Predictions of a model fitted to DFT for possibly hypothetical materials (not first-principles results)

Crystal & Space group & Functional & Remark & Result \\
\hline
thallium tantalum selenide (Tl3TaSe4) & I-43m & ML-DFT-r2SCAN & - & static permittivity 19 \\
Pt(111) bonded to BeO(10−10) (wurtzite type) & - & ML-r²SCAN+rVV10 & this method failed a lab check & work of separation 0.8 J/m² \\